# Approximate values from a learned model (not calculations)

| Compound | Space group | System | Method | Work function [eV] |
|---|---|---|---|---|
| LuRu2Ga | Fm-3m | (210) surface | ML-DFT-r2SCAN | 3.6 |
| Nb6Fe3Sb4S8 | R-3m | (01-15) surface | ML-r2SCAN+rVV10 | 4.6 |